Estimated by a model fitted to DFT

Calculations on an extra O atom between lattice sites and a single Cu interstitial on neighbouring sites in germanium with estimated HSE06 yield a binding energy with pair and constituents neutral of 0.25 eV. Calculations on Mg on Si's site next to interstitial Cr in α-quartz SiO2 with ML-estimated HSE06 yield a binding energy of the pair in charge state -2 of 0.72 eV. With estimated HSE06, we obtain for a nearest-neighbor pair of interstitial Cu and a vacant La site in hexagonal La2O3 a binding energy in the neutral charge state of 6.36 eV. With ML-HSE06, we obtain for a Cu interstitial beside interstitial Co in diamond cubic Si a neutral binding energy of 0.64 eV.